hexagonal La-Pt compound LaPt$_8$ (#191) by ML-r2SCAN => B$_0$ 211 GPa
triclinic Ni$_{14}$Nb$_6$O$_{29}$ (nickel niobium oxide) (#1) by ML-r²SCAN+rVV10 => B$_0$ 178 GPa
tetragonal Rb$_2$SrTa$_2$O$_7$ (rubidium strontium tantalum oxide) (#139) by ML-r2SCAN => B$_0$ 93 GPa
monoclinic Li$_4$O$_3$ (#12) by ML-r2SCAN => B$_0$ 75 GPa
cubic Pt-Ag-Zn compound PtAgZn$_2$ (#225) by ML-r2SCAN => B$_0$ 150 GPa
Ti3C2Cl (P-3m1) by ML-PBEsol => B$_0$ 125 GPa
orthorhombic Ca-Pd-Li compound CaPdLi$_2$ (#63) by ML-r²SCAN+rVV10 => B$_0$ 33.8 GPa
tetragonal Ni-Pd-Rh compound NiPd$_2$Rh (#123) by ML-PBEsol => B$_0$ 216 GPa
trigonal Ni-Pt-Ga compound NiPt$_6$Ga (#164) by ML-r2SCAN => B$_0$ 242 GPa
trigonal Sr-Ga-Au-Cr compound Sr$_2$GaAuCr$_2$ (#143) by ML-r²SCAN+rVV10 => B$_0$ 46.2 GPa
orthorhombic TiNbB$_4$ (titanium niobium boride) (#71) by ML-PBEsol => B$_0$ 289 GPa
La2Zr3Al4Fe (Imm2) by ML-r2SCAN => B$_0$ 76 GPa